orthorhombic Sc6NiCu5 (space group Cmmm)
functional: ML-r2SCAN
highest plasma frequency ωp in any direction: 4.97 eV

monoclinic TaNiPd (space group C2/m)
functional: ML-r2SCAN
highest plasma frequency ωp in any direction: 5.18 eV

monoclinic ordered BaIn0.5Ga1.5 (space group Cm)
functional: ML-r2SCAN
highest plasma frequency ωp in any direction: 2.48 eV

rhombohedral V8Ni3Te16Rh (space group R3)
functional: ML-r2SCAN
highest plasma frequency ωp in any direction: 1.26 eV